According to ML-HSE06 + SOC, Ga0.1875In0.8125As/MgSe, pseudomorphic on Zn0.9375Cd0.0625Se(110) (remark: this method failed a lab check) has a barrier height for electrons going from the first layer to the second layer of 0.9 eV.